# Values estimated by a neural network for possibly hypothetical materials (not calculations)

* V3Pd2C2 in R-3m: ML-r²SCAN predicted band-gap energy 0.00 eV
* ErGa3 on a 4H-SiC(000-1) substrate: ML-r2SCAN with HSE06 band edges (remark: this method failed a lab check; 4f levels left out) n-type barrier height 2.27 eV
* Zn2BSbPC in P3m1, No. 156: ML-r2SCAN+rVV10 (remark: without LO-TO splitting) highest optical phonon frequency at Γ 1183 cm^-1
* Ca3In2O6 in I4/mmm, No. 139: ML-r2SCAN, without spin-orbit coupling, over all directions conduction-band effective mass 0.37 m₀
* Ba8NSe3S3 in R-3m, No. 166, (01-12)-oriented surface: ML-r2SCAN+rVV10 surface energy 0.43 J/m^2
* Sm3Er2Sb5Te3Se2 in Cm, No. 8: ML-r2SCAN+rVV10 (remark: 4f levels left out) predicted band-gap energy 0.00 eV
* Zr4GaC2S in P-6m2, No. 187: ML-r²SCAN elastic shear modulus 107 GPa
* Pb(001)/CaTiO3(001) (orthorhombic perovskite type): ML-r2SCAN+rVV10 (remark: this method failed a lab check) reversible work per unit area to separate the interface into two free surfaces 0.45 J/m^2